Surrogate-model predictions

With ML-estimated r2SCAN+rVV10, we obtain for Ti₂O(0001)/CoSn(0001) a work of separation of 5.2 J/m2.

Calculations on the Sr(001)/MnP-structured PtSi(210) interface with ML-estimated r2SCAN+rVV10 (remark: this method has passed no lab check, and failed one on pairs that react) yield a work of separation of 2.2 J/m2.

With ML-estimated r2SCAN+rVV10, we obtain for Im-3m W(100) on Fm-3m BaF2(110) (remark: this method failed a lab check: work of separation) a work of separation of 1 J/m2.

Calculations on triclinic HfZrO₄(110) [baddeleyite (110)]/YPO₄(110) with ML-estimated r2SCAN+rVV10 yield a work of separation of 1.6 J/m2.

Calculations on Pm-3m Cu3Au(100) on Pnma NiSi(011) with ML-estimated r2SCAN+rVV10 yield a work of separation of 3.4 J/m2.

Calculations on HfIr₃(100)/Ba₅Sb₄(100) with ML-estimated r2SCAN+rVV10 (remark: this method failed a lab check: work of separation) yield a work of separation of 3 J/m2.

Calculations on I4/mmm TiGa3(101) on P63/mmc Ru(10-10) with ML-estimated r2SCAN+rVV10 yield a work of separation of 4.4 J/m2.

Calculations on UO₃(110)/SnF₄(001) with ML-estimated r2SCAN+rVV10 yield a work of separation of 0.3 J/m2.

With ML-estimated r2SCAN+rVV10, we obtain for Nb₃Au(100)/Ba₃SiO₅(001) (remark: this method failed a lab check: work of separation) a work of separation of 1.9 J/m2.

Calculations on Zr₅Si₃(101̄0)/Bi₂GeO₅(110) with ML-estimated r2SCAN+rVV10 (remark: this method failed a lab check: work of separation) yield a work of separation of 3.5 J/m2.

With ML-estimated r2SCAN+rVV10, we obtain for Na(100)/Ti₂O(101̄0) a work of separation of 1.2 J/m2.

Calculations on Fm-3m Rh(111) on Pm-3m YbIn(111) with ML-estimated r2SCAN+rVV10 yield a work of separation of 3.3 J/m2.

Calculations on R-3c Ti2O3(0001) on P-3m1 Nd2O3(0001) with ML-estimated r2SCAN+rVV10 (remark: this method failed a lab check: work of separation) yield a work of separation of 1.7 J/m2.

Calculations on Ni₂Si(100)/HfSi₂(001) with ML-estimated r2SCAN+rVV10 yield a work of separation of 4 J/m2.

With ML-estimated r2SCAN+rVV10, we obtain for KHgF₃(100)/CsH(100) a work of separation of 1.9 J/m2.

Calculations on P4/mmm MnPt(110) on F-43m ZnSe(110) with ML-estimated r2SCAN+rVV10 (remark: this method failed a lab check: work of separation) yield a work of separation of 1.3 J/m2.

With ML-estimated r2SCAN+rVV10, we obtain for P63/mcm Hf5Ge3(10-10) on Fd-3m HfMo2(100) a work of separation of 4.3 J/m2.

With ML-estimated r2SCAN+rVV10, we obtain for CdBr₂(0001) [4H polytype]/PbSb₂O₆(112̄0) a work of separation of 0.2 J/m2.

Calculations on Pm-3m NbIr3(100) on Im-3m Nb(111) with ML-estimated r2SCAN+rVV10 yield a work of separation of 5.3 J/m2.

With ML-estimated r2SCAN+rVV10, we obtain for TaAs(001)/Nb₃B₂(110) a work of separation of 5.5 J/m2.

With ML-estimated r2SCAN+rVV10, we obtain for Ta(111)/Pb₂OClF(010) (remark: this method failed a lab check: work of separation) a work of separation of 1 J/m2.

With ML-estimated r2SCAN+rVV10, we obtain for the Co(0001)/monazite-structured LaPO₄(001) interface (remark: this method failed a lab check: a work of adhesion's change between two substrates) a work of separation of 0.8 J/m2.

With ML-estimated r2SCAN+rVV10, we obtain for Ti₂GaN(0001)/Nb₂GaC(0001) a work of separation of 5.4 J/m2.

Calculations on Ga(001)/ThO₂(110) with ML-estimated r2SCAN+rVV10 (remark: this method failed a lab check: work of separation) yield a work of separation of 0.9 J/m2.

Calculations on Gd₂BiO₂(001)/Ir₃Ge₇(100) with ML-estimated r2SCAN+rVV10 yield a work of separation of 2.7 J/m2.

Calculations on fcc Co(111)/CdTe(111)A with ML-estimated r2SCAN+rVV10 (remark: this method failed a lab check: work of separation) yield a work of separation of 1.6 J/m2.

With ML-estimated r2SCAN+rVV10, we obtain for Nb₂GaC(0001)/YH₂(111) a work of separation of 2.5 J/m2.

With ML-estimated r2SCAN+rVV10, we obtain for YPO₄(100)/BeS(111)A a work of separation of 1.2 J/m2.

Calculations on Co₂FeGa(100)/Os(101̄0) with ML-estimated r2SCAN+rVV10 yield a work of separation of 5.4 J/m2.

Calculations on NaF(100)/LiH(100) with ML-estimated r2SCAN+rVV10 yield a work of separation of 0.3 J/m2.

With ML-estimated r2SCAN+rVV10, we obtain for Mo₂GaC(101̄2)/Ti₂N(110) a work of separation of 4.9 J/m2.

Calculations on Ca₂AsI(0001)/Al₄C₃(0001) with ML-estimated r2SCAN+rVV10 yield a work of separation of 0.2 J/m2.